Machine-learning estimates, not calculations

We ran estimated r2SCAN on the Ag_Mg–V_Mg complex with charge -2 in rock-salt MgO and found that its migration energy is 2.12 eV. When Sb_Ti + V_Ti complex carrying total charge -3 in rutile TiO2 is calculated with ML-estimated r2SCAN, the energy barrier for diffusion (excluding formation) is 2.22 eV. We ran ML-predicted r2SCAN on Ta-site P with an adjacent Ta vacancy in WC-type TaN and found that its long-range migration barrier is 3.9 eV. We ran estimated r2SCAN on mobile interstitial P in the +1 charge state in Ga2O3 (β-phase) and found that its diffusion barrier is 0.96 eV. When S on F moving with a neighbouring V_F [0] in fluorite CaF2 is calculated with ML-r2SCAN, the hopping barrier for long-range diffusion is 1.81 eV. We ran ML-predicted HSE06 on Si interstitial in charge state -2 in zinc-blende AlAs and found that its migration enthalpy is 1.04 eV. We ran ML-estimated r2SCAN on Cu interstitial, q = 0 in SiC [P63mc] (4H) and found that its migration barrier is 1.31 eV. When interstitial Si atoms carrying total charge 0 in WSe2 [P63/mmc] (bulk 2H) is calculated with ML-estimated HSE06, the hopping barrier for long-range diffusion is 0.9 eV.